# Surrogate-model predictions for possibly hypothetical materials (not first-principles results)

ML-r²SCAN gives tetragonal ordered Zr1.5Hf0.5Ta in P4/mmm, no. 123 an imaginary part of the interband dielectric function at 0.75 eV of 54.

ML-r²SCAN gives tetragonal Sr2Cu4ZnSi3 in P-4m2, no. 115 an imaginary part of the interband dielectric function at 0.75 eV of 33.1.

ML-r²SCAN predicts that orthorhombic Mn2CuSn2 in Pmma, no. 51 has an imaginary part of the interband dielectric function at 0.75 eV of 52.

ML-r²SCAN predicts that orthorhombic Sc5AlCo9Ni12Pd9 in Immm, no. 71 has an imaginary part of the interband dielectric function at 0.75 eV of 58.

ML-r²SCAN predicts that orthorhombic NbW3Ir2 in Imma, no. 74 has an imaginary part of the interband dielectric function at 0.75 eV of 50.4.

ML-r²SCAN predicts that hexagonal Sc3N2S in P6_3/mmc, no. 194 has an imaginary part of the interband dielectric function at 0.75 eV of 7.0.

ML-r²SCAN predicts that tetragonal LaSc2Gd in P4/mmm, no. 123 has an imaginary part of the interband dielectric function at 0.75 eV of 46.3.

ML-r²SCAN gives Sr2Pd2Pt in Immm an imaginary part of the interband dielectric function at 0.75 eV of 28.3.